Estimates for ideal, clean interfaces

Within ML-predicted r2SCAN+rVV10, Fm-3m Cu(111) on P-3m1 Li2CeP2(0001) (remark: this method failed a lab check: work of separation) is found to have a work of separation of 1.3 J/m2. Ir(111) on PbF2(110) (fluorite structure) was studied in ML-predicted r2SCAN+rVV10 (remark: this method failed a lab check: a work of adhesion's change between two substrates), where its work of separation equals 0.7 J/m2. Within ML-predicted r2SCAN+rVV10, HfZrO₄(001) [P1̄] [baddeleyite (001)]/Cs₂PtCl₆(100) [Fm3̄m] is found to have a work of separation of 0.3 J/m2. Within ML-predicted r2SCAN+rVV10, a film of tetragonal PdHg(101) on body-centered tetragonal In(101) is found to have a work of separation of 1.7 J/m2.